Surrogate-model predictions

When TiRu(110) (Pm-3m) deposited on LiBr(110) (Fm-3m) is calculated with ML-r2SCAN+rVV10 (remark: this method failed a lab check: work of separation), the work of separation W_sep is 0.87 J/m^2.
When Fm-3m Ca(110) on C2/c SrGa4O7(110) is calculated with ML-r2SCAN+rVV10 (remark: this method failed a lab check: work of separation), the work of separation W_sep is 2.27 J/m^2.
When CdF2(111) (Fm-3m) deposited on MgGeO3(11-1) (C2/c) is calculated with ML-r2SCAN+rVV10, the work of separation W_sep is 1.16 J/m^2.
We ran ML-r2SCAN+rVV10 on V3B2(201) (P4/mbm) deposited on ScF3(100) (Pm-3m) (remark: this method failed a lab check: work of separation) and found that its work of separation W_sep is 1.08 J/m^2.